Estimates, from a fitted model

Hi all, just a reminder that the ML-estimated elastic constant C44 of Be2SiS0.15O3.85 is 82 gigapascals.
Near room temperature, the ML-estimated elastic stiffness constant C44 of Al20 Ho1 Zr2 is 51 GPa.
pretty sure the ML-estimated elastic constant C44 of La1 S3 Sc1 is 38.8 GPa
As1 B2: ML-estimated stiffness coefficient C44 = 61 GPa